Crystal	Symmetry	Method	Shear-wave speed c_s [km s⁻¹]
Ag₇Cu₂	P-31m	ML-DFT-r2SCAN	1.72